Estimates, from a fitted model

Table. ML-estimated formation enthalpy [eV/atom].
orthorhombic BeFe<sub>2</sub>O<sub>4</sub> (Pnma, no. 62) is -2.1
PdAu2 (I4/mmm) is -0.09
Ti<sub>3</sub>SiBr<sub>16</sub> is -1.2
Sr<sub>2</sub>La<sub>3</sub>Zn<sub>2</sub>Br<sub>9</sub>Cl<sub>8</sub> is -2.3
Cu<sub>2.99</sub>Co<sub>0.01</sub>N is 0.20
RbAg<sub>2</sub>Te<sub>2</sub> is -0.50
rhombohedral Cu<sub>1.8</sub>S<sub>0.75</sub>Se<sub>0.25</sub> (R-3m, no. 166) is -0.23
LaSn2 is -0.72